A machine-learned model estimated all of the following values to approximate the stated functional; they are not calculations or measurements. Some random noise has been added.

Note on the Ru_Ce substitutional defect directly beside the Sr-on-Ce substitution in fluorite CeO2: defect binding energy (pair and separate parts all uncharged, positive means bound) with ML-predicted HSE06 is 0.5 eV.
According to ML-predicted HSE06, the association energy (energy released on pairing, with all species neutral) for a complex of substitutional Pt on the Si site and substitutional S on the O site at nearest-neighbour separation in α-quartz SiO2 equals 2.5 eV.
With exchange and correlation described by ML-predicted HSE06, the binding energy (neutral pair relative to its separate neutral parts, positive if bound) for the 1NN complex of the Br-on-O substitution with one H atom in place of a host O atom in TiO2 (I41/amd) is 2.0 eV.
With the ML-predicted HSE06 functional, the binding energy (energy released when two neutral defects form a neutral pair) for SnO (P4/nmm) with the As_O substitutional defect sitting right next to a single Ta interstitial works out to 1.1 eV.
ML-predicted HSE06 pairing energy (isolated neutral defects minus neutral pair, positive if bound) for TiO2 (I41/amd) containing the Ta_Ti substitutional defect and Si substituting for O as nearest neighbours: 0.4 eV.
In the case of substitutional Au on the La site next to Ga occupying one Al site in LaAlO3 (R-3c), the binding energy (energy released when two neutral defects form a neutral pair) from ML-predicted HSE06 is 0.3 eV.
Next is a single Cd atom replacing W in the first coordination shell of F at a site normally held by S in monolayer WS2, where ML-predicted HSE06 puts the pair binding energy (neutral charge states, negative if unbound) at about 2.72 eV.
